ML estimates for real and hypothetical materials

* Os(0001) bonded to Hf-terminated SrHfO₃(010): ML-r2SCAN+rVV10 (remark: this method failed a lab check) interfacial cleavage energy 1.61 J m-2
* Sc3Ir5 [Cmmm]: ML-r2SCAN incompressibility 214 GPa
* a-Zr₀.₃₂Te₀.₆₈: ML-r2SCAN+rVV10 (remark: a learned potential made the glass) modulus of elasticity in tension 32.2 GPa
* YMo₆S₈ [R3̄, No. 148]: ML-r2SCAN rigidity modulus 44.6 GPa
* TaN(100)/ML SnSe₂ contact: ML-r2SCAN+rVV10 Wad (unrelaxed) 3.64 J m-2
* Co₇As₁₇ [C2/m, No. 12], (1 1 0) surface: ML-r2SCAN γ_surf 1.10 J m-2
* Mn [I4̄3m, No. 217], Ga in dilute solid solution: ML-r2SCAN dissolution energy from the elemental solute -0.76 eV
* Ti₃GeO₈ [Cmmm, No. 65]: ML-r2SCAN+U predicted bandgap 2.03 eV
* Sc₄IrSb [I4₁/acd, No. 142]: ML-r2SCAN plasma energy ħω_p 1.56 eV
* a-Sn₀.₀₉Ge₀.₂₅S₀.₆₆: ML-r2SCAN+rVV10 (remark: a learned potential made the glass) energy of formation -0.28 eV/atom
* Hg₂MoF₅ [C2/m, No. 12]: ML-HSE06 predicted bandgap 0.00 eV
* amorphous Sb57Mg34Ti9 oxide: ML-r2SCAN (remark: a learned potential made the glass) predicted energy gap including band tails 2.83 eV
* β-Al₀.₂₅In₀.₂₅Ga₁.₅O₃–β-Ga₁.₅Al₀.₅O₃ heterointerface (substrate: β-Al₀.₂₅Ga₁.₇₅O₃(010)): an ML model of a dielectric-dependent hybrid with spin–orbit coupling (remark: this method failed a lab check) barrier height for electrons going from β-Al₀.₂₅In₀.₂₅Ga₁.₅O₃ to β-Al₀.₅Ga₁.₅O₃ 0.51 eV
* crystalline Ta₃Ni deposited on amorphous HfO₂: ML-r2SCAN (remark: a learned potential made the glass) W_sep (unrelaxed) 3.48 J m-2
* In₃SiO₆ [R3̄, No. 148]: ML-r2SCAN incompressibility 162 GPa
* LaAg₂F₆ [C2/m, No. 12]: ML-HSE06 predicted bandgap 0.15 eV